ML estimates for known or invented materials (not calculations).

Calculations on Zn2Sb4Rh8WO (R3m) with ML-DFT-r2SCAN yield a modulus of elasticity in shear of 51 GPa. With ML-r²SCAN+rVV10, we obtain for bilayer Mg3Fe2O5Br2 (remark: this method failed a lab check) a work of adhesion of 0.28 J m-2. With ML-DFT-r2SCAN, we obtain for Al4 Ca2 Cu1 Pt1 (Amm2) a ΔEf of -0.6 eV per atom. With ML-DFT-r2SCAN, we obtain for Ag3 Ba3 Pd1 (C2/m) a modulus of elasticity in shear of 12 GPa. With ML-DFT-r2SCAN, we obtain for a neutral Ni vacancy (V_Ni) in Ni4 Pd1 Pt1 (Pmmm) (in the nickel-rich limit) an E_form of 1.1 eV. With ML-DFT-HSE06, we obtain for the (11-20) Al2 Cu1 P1 S2 surface (P-3m1) (from the bulk band edges) an ionization potential (IP) of 5.6 eV. With ML-DFT-r2SCAN, we obtain for B1 Be1 Mg1 N4 P1 (P4bm) a hole mass of 1.1 m₀. Calculations on the (10-2) surface of Rb10Se4ICl (P21/c) (from the bulk band edges) with ML-r²SCAN+rVV10 yield an ionization potential (IP) of 3.1 eV. With ML-r²SCAN+rVV10, we obtain for Ca1 Sr2 Te3 (P-3m1) an electron effective mass of 0.4 m₀. Calculations on I41/amd YPO4(100) on R-3m BaTiF6(10-10) with ML-r²SCAN+rVV10 (remark: this method failed a lab check) yield an interfacial work of separation of 0.8 J m-2. Calculations on chalcopyrite MgGeAs2(100) on rhombohedral RbLaO2(0001) with ML-r²SCAN+rVV10 (remark: this method failed a lab check) yield an interfacial work of separation of 0.3 J m-2. Calculations on Br1 Cl6 Cs1 V1 (C2) with ML-r²SCAN+U+rVV10 yield an electron effective mass of 11 m₀. Calculations on amorphous In79Y21 oxide with ML-r²SCAN+rVV10 (remark: a learned potential made the glass) yield a Young's modulus of 108 GPa. With ML-DFT-HSE06, we obtain for C11H11F3N2O3S (P-1) a predicted band-gap energy of 4.4 eV. Calculations on TiAl4C4 (P-3m1) with ML-DFT-r2SCAN (remark: without LO-TO splitting) yield a highest phonon wavenumber at q = 0 (without LO–TO splitting) of 852 cm-1. With ML-HSE06 + SOC, we obtain for an In0.4375Ga0.5625As0.9375Sb0.0625/InAs1−xSbx (x = 0.125) heterostructure, (001) orientation, at the in-plane lattice constant of In0.25Al0.75As (remark: this method failed a lab check) a VBO (In0.4375Ga0.5625As0.9375Sb0.0625 − InAs0.875Sb0.125) of -0.3 eV. Calculations on the (001) face of Na2S2O7 (sodium disulfate) (Pnma) with ML-DFT-r2SCAN yield an ionization potential (IP) of 7.6 eV. With ML-DFT-r2SCAN, we obtain for Au1 Ge1 La1 S3 (Cmcm) a ΔEf of -1.1 eV per atom. With ML-DFT-r2SCAN, we obtain for the (001) Al2 Ca1 Sc1 surface (P4/mmm) a surface energy of 1.0 J m-2. Calculations on a neutral C vacancy (V_C) in Na2CN2 (disodium cyanamide) (I4/mmm) (in the carbon-rich limit) with ML-DFT-r2SCAN yield an E_form of 3.3 eV. With ML-DFT-r2SCAN, we obtain for an isolated Cu impurity in Fe (iron) (P63/mmc) a solution energy relative to the elemental solute of 0.4 eV. With ML-DFT-r2SCAN, we obtain for Ti3SiC2 on 3C-SiC(110) an interfacial energy γ of 1.1 J m-2. With ML-DFT-r2SCAN, we obtain for Ca4Al2Zn4Cu7 (I4/mmm) a modulus of elasticity in shear of 27 GPa. With ML-r²SCAN and HSE06, we obtain for Be4SiO6 (C222) a total (electronic + ionic) dielectric constant of 6.4.